Values estimated by a neural network for materials that may not exist (not simulated directly)

When Sr3Te2Cl2 (C2/m) is calculated with ML-r²SCAN, the r2SCAN gap without SOC is 2.6 eV.
We ran ML-r²SCAN on BeBaC$_2$O$_6$ (#62) and found that its r2SCAN gap without SOC is 5.5 eV.
We ran ML-r²SCAN on Sr3V3O8 (P63/m) and found that its r2SCAN gap without SOC is 0.5 eV.
When SrMg14ZnO16 (P4/mmm) is calculated with ML-r²SCAN, the r2SCAN gap without SOC is 3.8 eV.
When Ag$_2$Sr$_2$SbAs (#187) is calculated with ML-r²SCAN, the r2SCAN gap without SOC is 0.1 eV.
We ran ML-r²SCAN on Cu$_2$AlNb$_2$Li$_4$S$_9$ (#4) and found that its r2SCAN gap without SOC is 0.4 eV.
We ran ML-r²SCAN on UKCs$_2$Te$_4$ (#10) and found that its r2SCAN gap without SOC is 0.5 eV.
We ran ML-r²SCAN on C$_{16}$Na$_{12}$BrClO$_5$S (#2) and found that its r2SCAN gap without SOC is 2.5 eV.
We ran ML-r²SCAN on GaBeBO$_4$ (#63) and found that its r2SCAN gap without SOC is 4.5 eV.
When Pb$_2$Bi$_3$Zn$_2$Cl$_3$O$_9$ (#44) is calculated with ML-r²SCAN, the r2SCAN gap without SOC is 1.9 eV.
When KH$_4$Cl (#59) is calculated with ML-r²SCAN, the r2SCAN gap without SOC is 6.0 eV.
We ran ML-r²SCAN on AlHg$_2$NiS$_4$ (#82) and found that its r2SCAN gap without SOC is 0.3 eV.
We ran ML-r²SCAN on La2ZnZrO6 (R-3) and found that its r2SCAN gap without SOC is 4.4 eV.
When Ba2Sr2BeO5 (P21/m) is calculated with ML-r²SCAN, the r2SCAN gap without SOC is 3.4 eV.
When TaAg$_2$CsS$_4$ (#40) is calculated with ML-r²SCAN, the r2SCAN gap without SOC is 2.5 eV.
We ran ML-r²SCAN on Co$_3$RbS$_5$ (#55) and found that its r2SCAN gap without SOC is 0.5 eV.